README: all listed values are machine-learned estimates of what the stated method would give and should not be cited as calculations or measurements. Some random noise has been added.

Within ML-r2SCAN+rVV10, the relaxed work of adhesion for the Ir(111)/polar orthorhombic hafnia-type HfO2(110) interface with a sheet density of 1.2e15 S atoms per cm² (remark: this method failed a lab check: a work of adhesion's change between two substrates) comes to 0.8 J/m².
With ML-r2SCAN, the separation energy per unit area (after relaxation, impurity kept on the side that minimizes the energy) for Os(0001) on PdCoO2(01-12) (delafossite structure) with N at a dose of 1.3e15 cm^-2 where the two meet (remark: not checked against measurements) is about 0.0 J/m².
Property: relaxed separation work (lower of the values for leaving the impurity on the film or on the substrate); system: RuAl(110) in contact with LaAlO3(10-14) (rhombohedral perovskite structure) across an interface containing P at 0.83 monolayer coverage (remark: not checked against measurements); ML-r2SCAN value: about 0.6 J/m2.
Density functional theory with ML-r2SCAN puts the work of separation (relaxed, with the impurity staying on whichever surface gives the lower energy) for the Au(001)/β-gallia-type Ga2O3(010) junction incorporating 1.0e15 Cl atoms per square centimetre (remark: not checked against measurements) at 0.4 J/m².
ML-r2SCAN | Hf-ended HfB2(0001) (aluminium diboride structure) coated with Pb(111), with Cl at a dose of 1.0e15 cm^-2 at the boundary (remark: not checked against measurements) | relaxed separation work | 0.27 J/m²
The work of separation after relaxation that ML-r2SCAN+rVV10 assigns to Ag(001)/GeO2(100) (rutile structure) with 9.2e14 H atoms per square centimetre between film and substrate (remark: this method failed a lab check: a work of adhesion's change between two substrates) is 0.38 J/m2.
The predicted work of separation (relaxed, with the impurity staying on whichever surface gives the lower energy) for Rh(111) in contact with TiO2(110) (rutile structure) across an interface containing an amount of B equivalent to 0.33 ML (remark: not checked against measurements), using ML-r2SCAN, is 1.9 J/m².
If you need the impurity-modified work of separation for the Cu(111)/Y2O3(110) (bixbyite structure) boundary decorated with 8.8e14 atoms/cm² of C (remark: not checked against measurements), ML-r2SCAN gives 0.7 J/m².
In this work, the film-substrate work of separation (including relaxation, with the impurity remaining on the surface where it is more stable) for a layer of Sn(100) on a substrate of ZnAl2O4(001) (spinel structure) with S impurities at 9.2e14 cm⁻² sandwiched between them (remark: not checked against measurements) at the ML-r2SCAN level is 0.11 J/m2.
